Properties predicted by machine learning for known or invented materials (not first-principles results):

Calculations on MgZr3CN3 [Pm-3m] with ML-DFT-r2SCAN yield a bulk modulus of 238 GPa.